Estimates for ideal, clean interfaces

rhombohedral BiFeO₃(112̄0) covered by hexagonal Nb₂GaC(0001); ML-predicted r2SCAN+rVV10 (remark: this method failed a lab check: work of separation); ideal work of separation: 3.8 J m-2
β-Ta₂N(0001) covered by fluorite-type PtIn₂(111); ML-predicted r2SCAN+rVV10; ideal work of separation: 2.99 J m-2
TiAl3-type NbGa₃(101) covered by orthorhombic PtSi(011); ML-predicted r2SCAN+rVV10; ideal work of separation: 2.49 J m-2
C2/m CoGe(001) on C2/c SnNb2O6(100); ML-predicted r2SCAN+rVV10 (remark: this method failed a lab check: work of separation); ideal work of separation: 1.4 J m-2
α-B₆O(101̄1) covered by β-Ta₂N(0001); ML-predicted r2SCAN+rVV10 (remark: this method failed a lab check: work of separation); ideal work of separation: 4.85 J m-2
hexagonal WC(101̄0) covered by face-centered cubic Ag(110); ML-predicted r2SCAN+rVV10; ideal work of separation: 2.24 J m-2
cubic LaSe(100) covered by α-Ti₃SiC₂(101̄2); ML-predicted r2SCAN+rVV10; ideal work of separation: 1.61 J m-2
CuAu(101)/TiN(001); ML-predicted r2SCAN+rVV10 (remark: this method has passed no lab check, and failed one on pairs that react); ideal work of separation: 1.63 J m-2
hexagonal BaAgP(101̄0) covered by cubic SnTe(100); ML-predicted r2SCAN+rVV10; ideal work of separation: 0.86 J m-2
Fd-3m MgCu2(111) on Pnma NiGe(011); ML-predicted r2SCAN+rVV10; ideal work of separation: 2.57 J m-2
orthorhombic BiTi₈O₇(010) covered by TaN(101̄0) (P6̄2m); ML-predicted r2SCAN+rVV10; ideal work of separation: 3.22 J m-2
hexagonal K₃As(101̄0) covered by cuprite Cu₂O(111); ML-predicted r2SCAN+rVV10; ideal work of separation: 0.72 J m-2
tetragonal TaMoN(001) covered by tetragonal ZrS(001); ML-predicted r2SCAN+rVV10; ideal work of separation: 0.98 J m-2
orthorhombic Ti₆Ge₅(011) covered by hexagonal Tc(101̄0); ML-predicted r2SCAN+rVV10; ideal work of separation: 4.28 J m-2
cubic LaS(100) covered by body-centered cubic Na(111); ML-predicted r2SCAN+rVV10; ideal work of separation: 0.45 J m-2
P4/mmm CuAu(001) on F-43m ZnSe(100); ML-predicted r2SCAN+rVV10 (remark: this method failed a lab check: work of separation); ideal work of separation: 1.53 J m-2